Estimated by a model fitted to DFT

orthorhombic In$_{4}$Te$_{3}$(010) with a cubic RuTe$_{2}$(110) overlayer by estimated r²SCAN+rVV10 => interface separation energy 0.7 J/m^2
hexagonal ZnO(11$\bar{2}$0) with a tetragonal TmOI(001) overlayer by estimated r²SCAN+rVV10 => interface separation energy 0.5 J/m^2
cubic YMg(100) with a rhombohedral Ti$_{5}$Al$_{2}$C$_{3}$(0001) overlayer by estimated r²SCAN+rVV10 => interface separation energy 2.6 J/m^2
tetragonal Ca$_{2}$ZnN$_{2}$(110) with a hexagonal Zr(10$\bar{1}$0) overlayer by estimated r²SCAN+rVV10 (remark: this method failed a lab check: work of separation) => interface separation energy 2.5 J/m^2
P42/mnm MgH2(101) on P2/c ScTaO4(010) by estimated r²SCAN+rVV10 => interface separation energy 1.2 J/m^2
α-Ti$_{2}$Se(010) with a hexagonal YSi$_{2}$(11$\bar{2}$0) overlayer by estimated r²SCAN+rVV10 => interface separation energy 2.2 J/m^2
Ca(001) on an YSi(010) substrate by estimated r²SCAN+rVV10 (remark: this method has passed no lab check, and failed one on pairs that react) => work of interfacial separation per unit area 1.2 J/m^2
cubic LiBr(100) with a hexagonal MoC(11$\bar{2}$0) overlayer by estimated r²SCAN+rVV10 (remark: this method failed a lab check: work of separation) => interface separation energy 0.7 J/m^2
Pmmn Cu3Al(001) on Cmcm Ca3VN3(001) by estimated r²SCAN+rVV10 (remark: this method failed a lab check: work of separation) => interface separation energy 2 J/m^2
AgMg(110) on a LaScO$_{3}$(010) substrate by estimated r²SCAN+rVV10 (remark: this method failed a lab check: a work of adhesion's change between two substrates) => work of interfacial separation per unit area 1.5 J/m^2
cubic CaO(100) with a cubic Ge(111) overlayer by estimated r²SCAN+rVV10 => interface separation energy 0.8 J/m^2
cubic Nb$_{3}$Ge(110) with a fcc Cu(100) overlayer by estimated r²SCAN+rVV10 => interface separation energy 3.9 J/m^2